# Predictions of a model fitted to DFT for real and hypothetical materials (not calculations)

Q: What does ML-r²SCAN give for As15S42Sb7Se36 glass (remark: a learned potential made the glass)?
A: The static k value is 9.6.

Q: What does ML-r²SCAN give for amorphous In56Te30Al14 oxide (remark: a learned potential made the glass)?
A: The static k value is 15.5.

Q: What does ML-r²SCAN give for Ti0.55Mg0.45O1.55 glass (remark: a learned potential made the glass)?
A: The static k value is 20.5.

Q: What does ML-r²SCAN give for Zr0.38Ge0.25Mg0.2Sr0.17O1.63 glass (remark: a learned potential made the glass)?
A: The static k value is 14.5.

Task: estimate the ML-r²SCAN result for amorphous Ta89Lu11 oxide (remark: a learned potential made the glass).
Answer: static k value 17.9

Task: estimate the ML-r²SCAN result for amorphous Sb56Sn6Se38 (remark: a learned potential made the glass).
Answer: static k value 39.7

Q: What does ML-r²SCAN give for amorphous Al56Hf34Si10 oxynitride with 50% N (remark: a learned potential made the glass)?
A: The static k value is 14.1.

Q: What does ML-r²SCAN give for amorphous Zr72Mg28 oxynitride with 19% N (remark: a learned potential made the glass)?
A: The static k value is 22.8.

Q: What does ML-r²SCAN give for As10Sb25Te65 glass (remark: a learned potential made the glass)?
A: The static k value is 41.7.

Q: What does ML-r²SCAN give for Al0.7Y0.19Sr0.11O1.445 glass (remark: a learned potential made the glass)?
A: The static k value is 10.7.

Task: estimate the ML-r²SCAN result for Zn0.38Sn0.25Mg0.22In0.15O1.325 glass (remark: a learned potential made the glass).
Answer: static k value 13.8

Task: estimate the ML-r²SCAN result for Si0.43Ca0.38Sr0.19O1.43 glass (remark: a learned potential made the glass).
Answer: static k value 9.6